Approximate values: calculated results with some random noise added.

What does approximate DFT-r2SCAN give for the ΔE<sub>seg</sub> (In<sub>0.25</sub>Ga<sub>0.75</sub>As bulk → interface) of In<sub>0.25</sub>Ga<sub>0.75</sub>As on GaAs(001) with Cu incorporated interstitially at the interface (0.78×10¹⁴ atoms/cm²)? about 0.06 eV.
In the approximate DFT-r2SCAN description of Bi_Ge or Bi_Si at the Si<sub>0.5</sub>Ge<sub>0.5</sub>/Ge(001) heterointerface (0.78×10¹⁴ atoms/cm²) (remark: the alloy is an ordered stand-in), the ΔE<sub>seg</sub> (Si<sub>0.5</sub>Ge<sub>0.5</sub> bulk → interface) is about 0.02 eV.
Checked the approximate DFT-HSE06 ΔE<sub>seg</sub> (Si<sub>0.5</sub>Ge<sub>0.5</sub> bulk → interface) for P_Ge or P_Si at the Si<sub>0.5</sub>Ge<sub>0.5</sub>/Ge(001) heterointerface (1.55×10¹⁴ atoms/cm²) (remark: the alloy is an ordered stand-in) and got about 0.09 eV.
The approximate DFT-r2SCAN prediction for the interfacial segregation energy (Si bulk reference) of Sb in place of Si at the interface of GaP on Si(001) (1.69×10¹⁴ per cm²) is about 0.00 eV.
If approximate DFT-r2SCAN is used for Al<sub>0.5</sub>Ga<sub>0.5</sub>As on (001) GaAs with Bi substitution for As at the interface (0.78×10¹⁴ atoms/cm²), the resulting ΔE<sub>seg</sub> (GaAs bulk → interface) is -0.02 eV.
The interfacial segregation energy (Si bulk reference) for Ga in place of Ge or Si at the interface of Si0.5Ge0.5 on Si(111) (0.65×10¹⁴ per cm²) (remark: the alloy is an ordered stand-in), according to approximate DFT-r2SCAN, is -0.2 eV.
At the approximate DFT-HSE06 level, the ΔE<sub>seg</sub> (In<sub>0.5</sub>Al<sub>0.5</sub>P bulk → interface) for In<sub>0.5</sub>Al<sub>0.5</sub>P on (001) In<sub>0.5</sub>Ga<sub>0.5</sub>P with Sb substitution for P at the interface (1.55×10¹⁴ atoms/cm²) is -0.13 eV.
Q: What is the approximate DFT-r2SCAN ΔE<sub>seg</sub> (Al<sub>0.5</sub>Ga<sub>0.5</sub>As bulk → interface) for Sn in place of Al or Ga at the interface of Al0.5Ga0.5As on GaAs(001) (1.56×10¹⁴ per cm²)? A: about 0.02 eV.
The entry for tellurium substituted for germanium or silicon at the interface of Si<sub>0.5</sub>Ge<sub>0.5</sub> grown on Si(111) (1.95×10¹⁴ atoms/cm²) (remark: the alloy is an ordered stand-in) records the approximate DFT-r2SCAN interfacial segregation energy (Si bulk reference) as -0.05 eV.
